CsV2H3Se2O10 [C2/m]
functional: ML-r2SCAN shifted to the HSE06 gap
estimated energy difference ΔE (absorption onset minus band gap): 0.129 eV

Na2YPuO6 [R-3]
functional: ML-r2SCAN shifted to the HSE06 gap
estimated energy difference ΔE (absorption onset minus band gap): 0.093 eV

CsRaUO4 [P-4m2]
functional: ML-r2SCAN+U shifted to the HSE06 gap
estimated energy difference ΔE (absorption onset minus band gap): 1.379 eV

PbS2F10 [C2/c]
functional: ML-r2SCAN+rVV10 shifted to the HSE06 gap
estimated energy difference ΔE (absorption onset minus band gap): 0.100 eV

LiZr2(PO4)3 [R-3c]
functional: ML-r2SCAN shifted to the HSE06 gap
estimated energy difference ΔE (absorption onset minus band gap): 0.295 eV

In2GeCl8 [C2/m]
functional: ML-r2SCAN+rVV10 shifted to the HSE06 gap
estimated energy difference ΔE (absorption onset minus band gap): 0.327 eV

MgNaNpCl6 [P-31c]
functional: ML-r2SCAN+rVV10 shifted to the HSE06 gap
estimated energy difference ΔE (absorption onset minus band gap): 0.567 eV

CsSrCl3 [Cmcm]
functional: ML-r2SCAN+rVV10 shifted to the HSE06 gap
estimated energy difference ΔE (absorption onset minus band gap): 0.171 eV

Ca5As4 [Cmce]
functional: ML-r2SCAN+rVV10 shifted to the HSE06 gap
estimated energy difference ΔE (absorption onset minus band gap): 0.601 eV

Mo2Au2Te5 [P1]
functional: ML-r2SCAN+rVV10 shifted to the HSE06 gap
estimated energy difference ΔE (absorption onset minus band gap): 0.234 eV

Sc3Al5Tl2O15 [P-1]
functional: ML-r2SCAN shifted to the HSE06 gap
estimated energy difference ΔE (absorption onset minus band gap): 0.286 eV

GdTi2O5 [Pbam]
functional: ML-r2SCAN+U shifted to the HSE06 gap
estimated energy difference ΔE (absorption onset minus band gap): 0.126 eV

C8H16I4S4Pb [Cmcm]
functional: ML-r2SCAN+rVV10 shifted to the HSE06 gap
estimated energy difference ΔE (absorption onset minus band gap): 0.067 eV

Ag2Pd(NbO4)2 [P-1]
functional: ML-r2SCAN shifted to the HSE06 gap
estimated energy difference ΔE (absorption onset minus band gap): 0.104 eV

RbLi2BeSiF9 [P-1]
functional: ML-r2SCAN shifted to the HSE06 gap
estimated energy difference ΔE (absorption onset minus band gap): 0.398 eV

Na2SnO2 [P-1]
functional: ML-r2SCAN+rVV10 shifted to the HSE06 gap
estimated energy difference ΔE (absorption onset minus band gap): 0.298 eV